Estimates, from a fitted model

Columns: ML-estimated photoelectric work function [eV]; ML-estimated volume per atom [Å³]; ML-estimated rigidity [gigapascals]; ML-estimated hardness [GPa]
cesium chromium telluride Cs2CrTe8 = 3.9 37.6 9.5 1.08
nickel molybdenum germanide NiMoGe = 4.7 13.36 83 6.6
CuCSO = 5.3 15.94 13.3 2.45
La0.47Sr0.53B6 = 2.6 10.07 150 30.3
samarium magnesium boride SmMg3B23 = 3.7 8.91 140 28.8
CaBe5.72Se0.15 [Pm-3m] = 3.5 12.00 75 9.2
intermetallic Cs0.1K0.9 = 2.2 79.4 0.99 0.129
manganese disilicide = 4.6 12.21 119 12.1
Co8TeAs2S16 = 5.4 17.15 40.7 5.3
intermetallic NaIn8Ag18 = 4.1 19.19 24.5 2.60
intermetallic Sc0.05Hf0.95 = 4.0 22.6 52 2.14
Zr2SiTe4 = 4.7 28.2 23.7 2.58
Sc3AlRe = 3.5 20.2 49.6 6.6
Tb0.1Lu1.9C3N6 = 4.7 15.13 34.3 5.9
samarium tritelluride = 4.8 30.0 24.1 1.52
Te0.95O0.05 = 5.0 33.0 15.5 0.86
Ag3RbGeTe3Se = 4.7 30.3 9.1 1.23
lanthanum strontium boride La0.07Sr0.93B6 = 3.0 10.65 113 29.3
YNb3W15 = 4.0 16.79 107 9.0
CaV4Fe6O20 [P-1] = 5.4 12.19 49.7 7.1
aluminum germanide AlGe2 = 4.6 19.42 36.3 3.46
TlBi0.6Sb0.4Te2 = 4.7 33.4 19.7 0.52
lithium sodium indium iodide Li0.85Na0.15InI4 = 4.9 39.9 5.9 0.78
Dy2Zn6Cu3 = 3.9 16.79 39.9 3.85
germanium monoxide = 5.5 15.04 32.5 3.52
NaCd2AgHgTe4 = 4.8 30.1 11.3 0.86
intermetallic Dy12Mn5Bi = 3.1 26.0 26.0 2.47
cadmium cobalt germanide CdCo2Ge2 = 4.6 14.83 64 5.8
As0.99Te0.01 = 4.8 22.4 28.8 1.40
iron boride Fe5B3 = 4.4 9.03 125 14.4
lanthanum calcium boride La0.3Ca0.7B6 = 2.6 10.00 126 30.3
gallium lanthanum phosphide GaLaP2 = 4.0 22.4 40.8 5.9